These calculated values have been blurred a little, so none is exact

[approximate r2SCAN] TiO2 [I41/amd], Si_int, q = +4, anatase: long-range migration barrier (in all three dimensions) = 1.38 eV
[approximate HSE06] α-Al2O3, Ti_Al-Zr_Al pair: 0/-1 transition level relative to the CBM (downward) = 1.61 eV
[approximate HSE06] alpha-quartz SiO2, Ga atom occupying a Si site: ε(0/-1) referenced to the valence band edge = 1.37 eV
[approximate HSE06] 3C-SiC, Fe on interstitial sites in the +2 charge state (remark: At the highest saddle the closed shell isn't the lowest electronic state; If the spin changes on the way, to 4 unpaired electrons, the barrier in r2SCAN could be as low as 2.76 eV; If the spin changes on the way, to 4 unpaired electrons, the barrier in HSE06 could be as low as 2.55 eV; If the spin changes on the way, to 2 unpaired electrons, the barrier in r2SCAN in the smaller cell could be as low as 2.86 eV): diffusion barrier (in all three dimensions) = 3.38 eV